{"formula": "Sc4HfN4", "sg": "I4/m", "xc": "ML-r2SCAN", "N(E_F) [per eV per atom]": 0.277}
{"formula": "Hf4B4Pd3Ru9", "sg": "C2", "xc": "ML-r2SCAN", "interband contribution to ε_2 at 1.25 eV": 30.3}
{"formula": "In0.0625Ga0.9375As0.6875Sb0.3125–Ga0.625Al0.375Sb heterointerface on InP(110)", "xc": "ML-HSE06 + spin-orbit coupling", "predicted band gap E_g of the second layer [eV]": 0.78}
{"formula": "Be2In4PtSeS9", "sg": "P1", "xc": "ML-r2SCAN + spin-orbit coupling", "r2SCAN E_g w/ SOC [eV]": 1.16}
{"formula": "C15H9Br2NO3", "sg": "I4mm", "xc": "ML-r2SCAN+rVV10 shifted to the HSE06 gap", "absorption threshold for vertical transitions at α = 10 μm⁻¹ [eV]": 3.77}
{"formula": "RbMo3Se3", "sg": "P6_3/m", "xc": "ML-r2SCAN", "N(E_F) [per eV per atom]": 0.0481}
{"formula": "amorphous Al0.56Ta0.26Mg0.18O0.75N0.61", "xc": "ML-r2SCAN+rVV10", "remark": "a learned potential made the glass", "average number of nearest neighbors per cation": 4.57}
{"formula": "C6H4CuSe5", "sg": "P-1", "xc": "ML-r2SCAN+rVV10", "A^U": 3.6}